Estimated by a model fitted to DFT

Compound & Method & Remark & Result \\
\hline
NaH(100) grown on RuTe$_{2}$(100) & ML-predicted r2SCAN+rVV10 & - & work per unit area to separate the interface into two free surfaces 0.35 J m-2 \\
Ti$_{3}$AlC$_{2}$(0001) grown on Zr(10-11) & ML-predicted r2SCAN+rVV10 & - & work per unit area to separate the interface into two free surfaces 3.62 J m-2 \\
Cu(111) grown on PrHg(110) & ML-predicted r2SCAN+rVV10 & - & work per unit area to separate the interface into two free surfaces 2.4 J m-2 \\
I41/amd Sn(101) on F-43m BAs(111)A & ML-predicted r2SCAN+rVV10 & this method failed a lab check: work of separation & work per unit area to separate the interface into two free surfaces 1.61 J m-2 \\
CoAl(110) grown on Y$_{4}$C$_{5}$(010) & ML-predicted r2SCAN+rVV10 & - & work per unit area to separate the interface into two free surfaces 3 J m-2 \\
Fd-3m HfMo2(100) on P-31m SrSb2O6(10-12) & ML-predicted r2SCAN+rVV10 & this method failed a lab check: work of separation & work per unit area to separate the interface into two free surfaces 3.97 J m-2 \\
Zr$_{3}$Te(100) grown on Ag(100) & ML-predicted r2SCAN+rVV10 & - & work per unit area to separate the interface into two free surfaces 2.03 J m-2 \\
Bi$_{2}$Ir$_{2}$O$_{7}$(111) grown on TiAl(101) & ML-predicted r2SCAN+rVV10 & - & work per unit area to separate the interface into two free surfaces 4.23 J m-2 \\
SrSb$_{2}$O$_{6}$(10-12) grown on SrTe(100) & ML-predicted r2SCAN+rVV10 & - & work per unit area to separate the interface into two free surfaces 0.8 J m-2 \\
Nb(110) on MoSi2(001) (molybdenum disilicide structure) & ML-predicted r2SCAN+rVV10 & this method has passed no lab check, and failed one on pairs that react & reversible work per unit area to separate the interface into two free surfaces 4.37 J m-2 \\
Cr$_{3}$Si(100) grown on In(110) & ML-predicted r2SCAN+rVV10 & - & work per unit area to separate the interface into two free surfaces 2.51 J m-2 \\
Ge(110) grown on B(11-20) & ML-predicted r2SCAN+rVV10 & - & work per unit area to separate the interface into two free surfaces 2.29 J m-2 \\
hexagonal C(0001) grown on YAg(111) & ML-predicted r2SCAN+rVV10 & - & work per unit area to separate the interface into two free surfaces 0.94 J m-2 \\
Pd$_{3}$Te$_{2}$(021) grown on CuS(0001) & ML-predicted r2SCAN+rVV10 & - & work per unit area to separate the interface into two free surfaces 1.29 J m-2 \\
Au(111) grown on AlN(0001)B & ML-predicted r2SCAN+rVV10 & this method failed a lab check: work of separation & work per unit area to separate the interface into two free surfaces 1.93 J m-2 \\
R-3c Ni3C(11-23) on P-3m1 Ti2O(0001) & ML-predicted r2SCAN+rVV10 & - & work per unit area to separate the interface into two free surfaces 6.07 J m-2 \\
Mo$_{2}$N(101) grown on Pt$_{2}$Si(100) & ML-predicted r2SCAN+rVV10 & - & work per unit area to separate the interface into two free surfaces 4.34 J m-2 \\
δ-NbN(100) grown on InI(010) & ML-predicted r2SCAN+rVV10 & this method failed a lab check: work of separation & work per unit area to separate the interface into two free surfaces 0.71 J m-2 \\
CuMnAs(001) grown on RbSmSe$_{2}$(10-14) & ML-predicted r2SCAN+rVV10 & this method failed a lab check: work of separation & work per unit area to separate the interface into two free surfaces 1.04 J m-2 \\
I4/mmm Cs2HgO2(001) on I4/mmm Ba2SnO4(001) & ML-predicted r2SCAN+rVV10 & - & work per unit area to separate the interface into two free surfaces 0.53 J m-2 \\
CaP(10-10) grown on LaFeO$_{3}$(100) & ML-predicted r2SCAN+rVV10 & - & work per unit area to separate the interface into two free surfaces 1.48 J m-2 \\
NiTiO$_{3}$(10-11) grown on CdAs$_{2}$O$_{6}$(10-10) & ML-predicted r2SCAN+rVV10 & - & work per unit area to separate the interface into two free surfaces 1.65 J m-2 \\
SrMg(100) grown on Rb$_{2}$Se(111) & ML-predicted r2SCAN+rVV10 & this method failed a lab check: work of separation & work per unit area to separate the interface into two free surfaces 0.55 J m-2 \\
PrHg(111) grown on Zr(10-10) & ML-predicted r2SCAN+rVV10 & - & work per unit area to separate the interface into two free surfaces 2.43 J m-2 \\